Machine-learning estimates for materials that may not exist:

Calculations on AgCuAl2Se4 (I-4) with ML-r2SCAN+rVV10 and r2SCAN yield a maximum polar-mode LO frequency ω_LO of 389 cm⁻¹.

Calculations on Hf2Zn2In (Cmmm) with ML-r2SCAN yield a lowest plasmon frequency of 15 eV.

With ML-r2SCAN+U, we obtain for the (11-1) facet of Ba6Nd3Mn2O9F11 (Cc) an energy of filled surface states above the top of the valence band of 0.38 eV.

Calculations on C10H14O3 (P21/m) with ML-r2SCAN+rVV10 yield an energy difference between the first and second conduction bands of 0.0 eV.